Neural-network predictions (not simulated directly):

Q: What does ML-r2SCAN+rVV10 give for GePd3Se3S8 (space group P21/m, No. 11) (remark: without LO-TO splitting)?
A: The highest phonon wavenumber at q = 0 (without LO–TO splitting) is 439 cm⁻¹.

Q: What does ML-r2SCAN+rVV10 give for Na3Li3In6As4Se6 (space group I-4m2) (remark: without LO-TO splitting)?
A: The highest phonon wavenumber at q = 0 (without LO–TO splitting) is 377 cm⁻¹.

Q: What does ML-HSE give for ordered Hf0.25Ti0.75O2 (space group P2/c, No. 13) (remark: without LO-TO splitting)?
A: The highest phonon wavenumber at q = 0 (without LO–TO splitting) is 841 cm⁻¹.

Q: What does ML-r²SCAN give for GaN3 (space group P-4m2) (remark: without LO-TO splitting)?
A: The highest phonon wavenumber at q = 0 (without LO–TO splitting) is 2031 cm⁻¹.

Task: estimate the ML-r²SCAN result for scandium(III) sulfide (space group Pbcn, No. 60) (remark: without LO-TO splitting).
Answer: highest phonon wavenumber at q = 0 (without LO–TO splitting) 380 cm⁻¹

Task: estimate the ML-r2SCANh result for Sc2CuO4 (space group P212121, No. 19) (remark: without LO-TO splitting).
Answer: highest phonon wavenumber at q = 0 (without LO–TO splitting) 678 cm⁻¹

Q: What does ML-r²SCAN give for Ga4BaO7 (space group Pnma, No. 62) (remark: without LO-TO splitting)?
A: The highest phonon wavenumber at q = 0 (without LO–TO splitting) is 838 cm⁻¹.

Task: estimate the ML-r2SCAN+rVV10 result for Sn3Cu6Ba4I6O8 (space group P-1, No. 2) (remark: without LO-TO splitting).
Answer: highest phonon wavenumber at q = 0 (without LO–TO splitting) 647 cm⁻¹